At the ML-HSE06 on a learned potential's paths level, S hopping between interstitial positions in MgHg2Se2S [Cmc21, #36] (path: the easiest) shows an activation energy for migration of 0.41 eV.
At the ML-r2SCAN on a learned potential's paths level, B hopping between interstitial positions in B [Im-3m, #229] (path: the easiest) shows an activation energy for migration of 0.44 eV.